Estimated by a model fitted to DFT

P4/mmm TiAl(101) with a Cmcm NbB(010) overlayer by ML-estimated r²SCAN+rVV10 -> work of separation 4.02 J/m²